Neural-network predictions for known or invented materials.

Calculations on a dilute Ti dopant in bcc Cr with ML-DFT (r2SCAN) yield a ΔH_sol (elemental solute reference) of 0.39 eV.
Calculations on a dilute Hf dopant in Co [P63/mmc, No. 194] with ML-DFT (r2SCAN) yield a ΔH_sol (elemental solute reference) of -0.10 eV.